* Sr12Cd2InAgSe13 (space group #157): ML-r²SCAN static dielectric constant 14
* NaDy(SO4)2 (space group #139): ML-r²SCAN static dielectric constant 8
* In4GeSe8 (space group #47): ML-HSEsol static dielectric constant 14
* strontium hafnium oxide (Sr2HfO4) (space group #139): ML-r²SCAN static dielectric constant 45
* magnesium cadmium selenide (Mg5CdSe6) (space group #2): ML-r²SCAN static dielectric constant 20
* Ca2TeO5 (space group #15): ML-r²SCAN static dielectric constant 11
* ordered BeTe0.5Se0.5 (space group #65): ML-r²SCAN static dielectric constant 8
* NaSbP2S6 (space group #4): ML-r2SCAN and r2SCAN+rVV10 static dielectric constant 13
* Sc2GeTe4 (space group C2/m): ML-r2SCAN and r2SCAN+rVV10 static dielectric constant 55
* Cs7BaSiAs7S16 (space group #1): ML-r2SCAN+U+rVV10 and HSE06 static dielectric constant 8
* LaDy(PO4)2 (space group P-3): ML-r²SCAN static dielectric constant 16
* francium tungsten oxide (Fr2WO4) (space group #5): ML-r2SCANh static dielectric constant 7
* strontium lanthanum oxide (Sr3La4O9) (space group #83): ML-HSE06 static dielectric constant 25
* titanium lead oxide (Ti2PbO6) (space group #5): ML-r2SCANh static dielectric constant 38
* Cs2MgGeO4 (space group #7): ML-r2SCANh static dielectric constant 8
* K4ZnAs2 (space group R-3m): ML-r2SCAN and r2SCAN+rVV10 static dielectric constant 8
* ordered Mg0.5Cd0.5CN2 (space group #68): ML-r2SCANh static dielectric constant 10
* CaPbZnWO6 (space group #7): ML-r²SCAN static dielectric constant 42
* rubidium cerium fluoride (Rb3CeF7) (space group #8): ML-r²SCAN static dielectric constant 7
* calcium vanadium oxide (CaVO2) (space group #227): ML-r²SCAN static dielectric constant 11
* BaBiBS4 (space group #2): ML-r2SCAN+rVV10 static dielectric constant 21
* aluminum thallium oxide (Al6Tl4O15) (space group #88): ML-r²SCAN static dielectric constant 19
* magnesium nickel scandium oxide (MgNiSc6O12) (space group #148): ML-r2SCANh static dielectric constant 14
* Te2SO4F6 (space group #167): ML-r2SCAN and r2SCAN+rVV10 static dielectric constant 8
* MgZn3W4O16 (space group P-1): ML-r²SCAN static dielectric constant 16
* K2PdS2 (space group Immm): ML-r2SCAN and r2SCAN+rVV10 static dielectric constant 9
* NaErZrSnO6 (space group #2): ML-r2SCAN+rVV10 static dielectric constant 20
* Ag2HgAsP (space group #36): ML-r2SCANh static dielectric constant 20
* strontium yttrium platinum oxide (SrY2PtO6) (space group #14): ML-r²SCAN static dielectric constant 16
* lanthanum silver tin fluoride (La5Ag2Sn3F29) (space group #139): ML-r²SCAN static dielectric constant 8
* praseodymium gold oxide (PrAuO2) (space group #166): ML-r²SCAN static dielectric constant 12
* ordered Li2SnHgSe1.6S2.4 (space group #5): ML-r²SCAN static dielectric constant 11